* cubic PtSSb (space group P2_13): ML-r²SCAN mean linear thermal expansion at 300 K 9 ppm/K
* monoclinic CoCu2O18Ta2V4 (space group P2/m): ML-r2SCAN+U, with HSE06's ε∞ static dielectric constant 15
* a-Al0.69Te0.31O1.374N0.187: ML-r2SCAN+rVV10 (remark: a learned potential made the glass) density 4.2 g/cm³
* Sr6LaSc3U2As12 (space group C2/m), at 300 K: ML-r2SCAN+rVV10 isotopically pure lattice thermal conductivity 5 W/(m K)
* Li3SbNi2O6 (space group Fddd): ML-r2SCAN+U shear modulus 76 GPa
* BaCa2ZnO4 (space group Cmcm), at 300 K: ML-r²SCAN isotopically pure lattice thermal conductivity 5 W/(m K)
* (21-30)-oriented hexagonal HfS3Se3 surface (space group P6_3cm): ML-r2SCAN+rVV10 ionization energy 5.6 eV
* (01-15)-oriented rhombohedral P2Sc4Se surface (space group R-3m): ML-r²SCAN surface energy 0.9 J/m2
* junction between AlAsSb (Sb fraction 0.25) and InGaP (In fraction 0.5) (substrate: GaAs(001)): ML-HSE06 + SOC (remark: this method failed a lab check) electron barrier from the first layer into the second 0.1 eV
* amorphous 55.8ZrO2-22.7Al2O3-7.1B2O3-14.3GeO2 (mol%): ML-r²SCAN (remark: a learned potential made the glass) static dielectric constant 14
* a-Sn17Se73S10: ML-r2SCAN+rVV10 (remark: a learned potential made the glass) formation energy -0.1 eV/atom
* (0001)-oriented hexagonal Al5Rh2 surface (space group P6_3/mmc): ML-RPBE adsorption energy of H by RPBE -0.4 eV